Formula, Space group, Functional, Result
ZnAlAsS, "Pmn2_1, no. 31", "ML-r2SCAN, without spin-orbit coupling, averaged at 300 K, over all directions", mean hole mass 0.50 mₑ
K2CaCd2Se4, "Cm, no. 8", ML-r2SCAN+rVV10, hole mass 0.94 m_e
Tc3Sb3H34C28O4, P21, ML-r2SCAN+rVV10, hole mass 16.2 m_e
spinel HgCr2Se4, -, ML-r2SCAN meta-GGA, hole mass 1.33 m_e
InIBr, "C2, no. 5", ML-r2SCAN+rVV10, hole mass 1.15 m_e
C20H20F4P8O10, "P-1, no. 2", ML-r2SCAN+rVV10, hole mass 8.7 m_e
SrCaO2, "P2_1/c, no. 14", ML-r2SCAN meta-GGA, hole mass 2.43 m_e
Cs2TlTiOF5, "I4mm, no. 107", ML-r2SCAN meta-GGA, hole mass 1.39 m_e